# Learned estimates of DFT results for known or invented materials (not first-principles results)

Crystal  Space group  System  Theory  Remark  Acceptor ionization energy (0/-1) [eV]
tetragonal Ba2CuO10Ta3  P4/mmm  P-on-O substitution (P_O)  ML-HSE06  further charges may be stable  0.82
AuBe2AlSe4  I-42m  Au on Be's site  ML-r2SCAN with HSE06 band edges  further charges may be stable  0.75
orthorhombic Ag2BaGeS4  Pmn2_1  vacancy on the S sublattice (V_S)  ML-DD-RSH-CAM  further charges may be stable  2.18
monoclinic O6Sc3Y  P2_1/m  Mg-on-Sc substitution (Mg_Sc)  ML-r2SCAN with HSE06 band edges  further charges may be stable  0.63
Zr3SiO8  I-42m  O vacancy  ML-HSE06  further charges may be stable  5.12
tetragonal BeGeP2  I-42d  Be antisite on the Ge site (Be_Ge)  ML-r2SCAN with HSE06 band edges  further charges may be stable  0.08
monoclinic titanium dioxide  P2_1/c  Nb-on-Ti substitution (Nb_Ti)  ML-r2SCAN with HSE06 band edges  further charges may be stable  3.68
tetragonal BeCoO4Rh  P4_122  N-on-O substitution (N_O)  ML-r2SCAN with HSE06 band edges  further charges may be stable  1.74
monoclinic Na2S3Sb4  C2/m  vacancy on the Sb sublattice (V_Sb)  ML-r2SCAN with HSE06 band edges  further charges may be stable  0.06
triclinic Ga3InS5  P1  In antisite on the Ga site (In_Ga)  ML-HSE06  further charges may be stable  2.54
triclinic Ag3Cu3P2S8  P1  Cl-on-S substitution (Cl_S)  ML-r2SCAN with HSE06 band edges  further charges may be stable  1.12
monoclinic lanthanum ditelluride  C2/c  As-on-Te substitution (As_Te)  ML-DD-RSH-CAM  further charges may be stable  0.10
cubic barium selenide  Fm-3m  N-on-Se substitution (N_Se)  ML-HSE06  further charges may be stable  1.81
cubic Cd3Se4Zn  P-43m  Co-on-Cd substitution (Co_Cd)  ML-r2SCAN+rVV10 with HSE06 band edges  further charges may be stable  2.03
monoclinic CdCu2SSe3Si  Cm  N-on-S substitution (N_S)  ML-r2SCAN+rVV10 with HSE06 band edges  further charges may be stable  0.35
monoclinic magnesium pyroarsenate  P2_1/c  Mg antisite on the As site (Mg_As)  ML-HSE06  further charges may be stable  2.71
orthorhombic MoN4Sr3  Pmn2_1  vacancy on the Mo sublattice (V_Mo)  ML-HSE06  further charges may be stable  2.49
CsSb(AsO4)2  P-3  Ge on Sb's site  ML-r2SCAN with HSE06 band edges  further charges may be stable  1.92
GaAlO3  R32  N on O's site  ML-HSE06  further charges may be stable  2.55
hexagonal molybdenum diselenide  P6_3/mmc  F-on-Se substitution (F_Se)  ML-r2SCAN+rVV10 with HSE06 band edges  further charges may be stable  1.36
BiSbTe3  P2/m  N on Te's site  ML-HSE06  further charges may be stable  0.00
tetragonal Cs4PoSe  P4/mmm  Se antisite on the Cs site (Se_Cs)  ML-HSE06  further charges may be stable  1.12
tetragonal aluminum nitride  P4_2/mnm  vacancy on the N sublattice (V_N)  ML-r2SCAN with HSE06 band edges  further charges may be stable  4.68
Th3AsC6N9  C2/c  Ge on As's site  ML-HSE06  further charges may be stable  1.22